Values estimated by a neural network for known or invented materials

With ML-r2SCAN, we obtain for Ra2HfCo4B4 (P-6m2) an interband part of Im ε(ω) at a photon energy of 0.5 eV of 33.9.
With ML-r2SCAN with HSE06 band edges, we obtain for B on the O site in In<sub>2</sub>O<sub>3</sub> (indium(III) oxide) (P2<sub>1</sub>/c, no. 14) (in the growth that favours it most) (remark: further charges may be stable) a formation energy E<sub>f</sub> of the defect with charge +1 for a Fermi level at the top of the valence band of 1.23 eV.
With ML-r2SCAN, we obtain for the (10-14) surface of MgHfO3 (R3c) an energy of occupied surface states above the valence band maximum of 0.93 eV.
Calculations on Ba<sub>3</sub>Ca<sub>2</sub>Zn<sub>12</sub>Si<sub>3</sub>Rh<sub>4</sub> (C2, no. 5) with ML-r2SCAN yield a Pugh's ratio B/G of 2.33.